A fitted model's guesses for materials that may not exist:

We ran ML-r2SCAN meta-GGA on Nb4Cr2AsP (space group Pm) and found that its estimated electronic band gap is 0.00 eV.